Surrogate-model predictions

[estimated HSE06] monoclinic Ga2O3, carbon–lithium complex (C_{i}–Li_{i}): binding energy of the complex (C_{i} (q = +2) + Li_{i} (q = +1) ⇌ (C_{i}–Li_{i}) (q = +3), positive if bound) = -0.51 eV